{"formula": "triclinic Ba8TaSb3O18(21-1) slab", "sg": "P-1", "xc": "ML-r2SCAN", "ionization energy [eV]": 4.11}
{"formula": "monoclinic Cd5Se4S(001) slab", "sg": "C2/m", "xc": "ML-r²SCAN+rVV10", "ionization energy [eV]": 5.79}
{"formula": "monoclinic Rb6Si2O7(100) slab", "sg": "P2_1/c", "xc": "ML-r2SCAN", "ionization energy [eV]": 3.08}
{"formula": "monoclinic Sr2Cu2S3(001) slab", "sg": "C2/m", "xc": "ML-r2SCAN", "ionization energy [eV]": 4.10}
{"formula": "tetragonal CuSc5S8(100) slab", "sg": "P-42m", "xc": "ML-r2SCAN", "ionization energy [eV]": 5.45}
{"formula": "rhombohedral chromium molybdate(0001) slab", "sg": "R-3", "xc": "ML-r2SCAN", "ionization energy [eV]": 7.46}
{"formula": "monoclinic Sm2(CN2)3(100) slab", "sg": "C2/m", "xc": "ML-r²SCAN+rVV10", "remark": "4f levels left out", "ionization energy [eV]": 5.57}
{"formula": "tetragonal SiSe4(001) slab", "sg": "P-4", "xc": "ML-r²SCAN+rVV10", "ionization energy [eV]": 5.67}
{"formula": "triclinic Li2ZnW2O8(-111) slab", "sg": "P-1", "xc": "ML-r2SCAN", "ionization energy [eV]": 7.57}
{"formula": "orthorhombic ZnNiO(AsO4)", "sg": "Pnma", "case": "(010)-oriented surface", "xc": "ML-r2SCAN", "ionization energy [eV]": 6.92}
{"formula": "monoclinic Sr2Ca(BO3)2(131) slab", "sg": "C2/m", "xc": "ML-r²SCAN+rVV10", "ionization energy [eV]": 4.89}
{"formula": "monoclinic Sr3Cd3Pb3Se4O8(010) slab", "sg": "Cc", "xc": "ML-r2SCAN", "ionization energy [eV]": 5.12}
{"formula": "orthorhombic potassium trichlorostannate(001) slab", "sg": "Pnma", "xc": "ML-r²SCAN+rVV10", "ionization energy [eV]": 6.17}
{"formula": "monoclinic SrGaPaO5(100) slab", "sg": "C2/c", "xc": "ML-r2SCAN", "ionization energy [eV]": 5.89}
{"formula": "orthorhombic BaTmCuS3(001) slab", "sg": "Pnma", "xc": "ML-r2SCAN", "remark": "4f levels left out", "ionization energy [eV]": 2.37}
{"formula": "Mg8SiGe3O16", "sg": "R-3m", "case": "(10-11) surface", "xc": "ML-r2SCAN", "ionization energy [eV]": 5.43}